Estimates for ideal, clean interfaces

Within ML-estimated r²SCAN+rVV10, Pm(0001) grown on CuBSe2(101) (remark: this method failed a lab check: work of separation) is found to have an ideal work of separation (W_sep) of 2.2 J m-2.
RuTe2(111) grown on InSb(111)A was studied in ML-estimated r²SCAN+rVV10, where its ideal work of separation (W_sep) equals 1.5 J m-2.